Surrogate-model predictions

AlAs (F-43m), interstitial tantalum diffusion, zinc-blende, charge +1; surrogate r2SCAN; rate-limiting migration barrier: 1.74 eV
ZnS, +2 state of interstitially diffusing Se, zinc-blende; ML-HSE06; migration barrier: 1.09 eV
GaN (P63mc), Ni_Ga with a neighbouring V_Ga in charge state -2, wurtzite; ML-r2SCAN; energy barrier for diffusion (excluding formation): 2.34 eV
SiC (F-43m), O_Si bound to a nearest-neighbour Si vacancy with charge -1, 3C; ML-r2SCAN; kinetic barrier to long-range diffusion: 5.88 eV
fluorite-type CoSi2, vacancy-assisted In on Si sites (with V_Si); ML-estimated r2SCAN; diffusion barrier: 2.21 eV
fluorite CaF2, As on the F site paired with a F vacancy in the +1 charge state; ML-HSE06; rate-limiting migration barrier: 2.08 eV
polar orthorhombic HfO2, Sr in interstitial configuration with charge +2; ML-r2SCAN; activation energy for migration: 2.13 eV
Cu2O (Pn-3m), Zr migration by the interstitial mechanism, cuprite, charge +1; ML-HSE06; migration barrier: 0.59 eV
hexagonal La2O3, Au on interstitial sites carrying total charge +3; ML-predicted HSE06; hopping barrier for long-range diffusion: 1.67 eV
Ga2O3 (C2/m), interstitial Pd diffusion, β-phase, charge +2; ML-predicted r2SCAN; rate-limiting migration barrier: 0.83 eV
ZrO2 (P42/nmc), migration of interstitial silver, tetragonal, charge +1; ML-predicted HSE06; migration barrier: 1.64 eV
quartz-type GeO2, vacancy-assisted C on O sites (with V_O) [0]; ML-r2SCAN; diffusion barrier: 3.07 eV